Estimated by a model fitted to DFT

sinoite (Si2N2O), nickel-tantalum pair (Ni_i–Ta_Si) | ML-HSE06 (remark: shallow levels aren't counted) | E(−/3−) - E_VBM: 6.36 eV
sapphire (Al2O3), chromium-vacancy pair (Cr_i–Va_Al) | ML-estimated HSE06 | binding energy of the complex (Va_Al^3- + Cr_i^+ -> (Va_Al-Cr_i)^2-, positive means attraction): 2.61 eV
ordered Hf0.5Zr0.5O2 [#7], yttrium-rhenium pair (Y_Zr–Re_Zr), alloy in an ordered configuration | ML-estimated HSE06 (remark: shallow levels aren't counted) | E(2−/3−) - E_VBM: 5 eV
wurtzite GaN [P63mc], vacancy of N next to interstitial F | ML-HSE06 | binding energy of the complex (neutral pair from neutral constituents, positive means attraction): 4.13 eV
InGaZnO4 [#10], iron-fluorine pair (Fe_Zn–F_O), alloy in an ordered configuration | ML-HSE06 (remark: shallow levels aren't counted) | E(2+/+) - E_VBM: 1.56 eV
3C-SiC [#216], bismuth interstitial migration, q=+2 | ML-r2SCAN | migration barrier: 3.04 eV
monoclinic ZrO2 [#14], molybdenum-fluorine pair (Mo_Zr–F_O) | ML-predicted HSE06 | binding energy of the complex (F_O^+ + Mo_Zr^+ -> (F_O-Mo_Zr)^2+, positive means attraction): -0.24 eV
anatase (TiO2), hydrogen-tellurium pair (H_i–Te_O) | surrogate HSE06 (remark: shallow levels aren't counted) | E_CBM - E(7+/5+): 2.26 eV
zinc-blende ZnSe [#216], molybdenum interstitial migration, q=+2 | estimated r2SCAN | migration barrier: 0.97 eV
B4 ZnO, yttrium-strontium pair (Y_Zn–Sr_Zn) | ML-HSE06 | binding energy of the complex (Fermi energy at the valence band edge, positive means attraction): -0.01 eV
zinc-blende BAs [#216], yttrium interstitial migration, q=+3 | surrogate r2SCAN | migration barrier: 2.61 eV
diamond cubic Si [#227], vanadium interstitial defect paired with substitutional zirconium | ML-HSE06 | binding energy of the complex (Zr_Si^0 + vanadium_i^0 -> (Zr_Si-vanadium_i)^0, positive means attraction): 0.45 eV
α-quartz SiO2, oxygen-zinc pair (O_i–Zn_Si) | ML-predicted HSE06 | binding energy of the complex (Zn_Si^0 + O_i^+ -> (Zn_Si-O_i)^+, positive means attraction): 2.3 eV
monoclinic HfO2 [P21/c], Lu on Hf's site next to interstitial O | surrogate HSE06 | binding energy of the complex (Fermi energy at the conduction band edge, positive means attraction): -0.13 eV
fluorite-type CaF2 [#225], scandium interstitial migration, q=+3 | estimated HSE06 | migration barrier: 2.45 eV
wurtzite AlN, tin-hafnium pair (Sn_Al–Hf_Al) | surrogate HSE06 | binding energy of the complex (Fermi energy at the conduction band edge, positive means attraction): 1.27 eV
zinc-blende Si0.5Ge0.5, silicon-vacancy pair (Si_i–Va_Ge), alloy in an ordered configuration | surrogate HSE06 (remark: shallow levels aren't counted) | E(0/−) - E_VBM: 0.92 eV
cubic CdTe, gallium-boron pair (Ga_Te–B_Cd) | ML-HSE06 (remark: shallow levels aren't counted) | E(2+/+) - E_VBM: 0.06 eV
beta-Ga2O3 [#12], vanadium interstitial defect paired with a sodium interstitial defect | estimated HSE06 (remark: shallow levels aren't counted) | E_CBM - E(2+/+): 0.6 eV
argutite (GeO2), nitrogen-iron pair (N_O–Fe_Ge) | ML-estimated HSE06 | binding energy of the complex (Fe_Ge^+ + N_O^3+ -> (Fe_Ge-N_O)^4+, positive means attraction): 1.25 eV
C [#227], selenium-hafnium pair (Se_C–Hf_C) | surrogate HSE06 | binding energy of the complex (Fermi energy at the conduction band edge, positive means attraction): 0.43 eV
TiC [Fm-3m], Na migration by the vacancy mechanism, rock-salt, on C's site, paired with a vacancy of C | ML-predicted r2SCAN | migration barrier: 4.78 eV
diamond-cubic Ge [Fd-3m], Sb on Ge's site next to Se on Ge's site | ML-estimated HSE06 | binding energy of the complex (Sb_Ge^+ + Se_Ge^2+ + 2 e⁻ -> (Sb_Ge-Se_Ge)^+, positive means attraction): 0.34 eV
zircon-type HfSiO4, germanium-gallium pair (Ge_Si–Ga_Hf) | ML-estimated HSE06 | binding energy of the complex (Ga_Hf^0 + Ge_Si^0 -> (Ga_Hf-Ge_Si)^0, positive means attraction): 0.3 eV